These calculated values have been blurred a little, so none is exact

[approximate HSE06] diamond-cubic Ge, N_Ge substitutional defect next to As occupying one Ge site: binding energy (positive if they attract) (As_Ge(+1) + N_Ge(-1) → As_Ge–N_Ge(0)) = 1.22 eV
[approximate HSE06] 2H-MoS2 (space group P63/mmc), O_S substitutional defect immediately neighbouring one P atom in place of a host S atom: binding energy of the pair in charge state 0 = 0.02 eV
[approximate HSE06] α-Al2O3, C replacing an Al atom paired with interstitial O: association energy for C_Al(-1) + O_i(-2) → C_Al–O_i(-3) = 2.63 eV
[approximate HSE06] zinc-blende BAs, vacancy of As next to a vacancy of B (remark: v_As–v_B(-1) can rearrange into a lower defect; v_As–v_B can rearrange into a lower defect; v_As(0) can rearrange into a lower defect): binding energy (positive if they attract) (v_As(0) + v_B(-1) → v_As–v_B(-1)) = 2.67 eV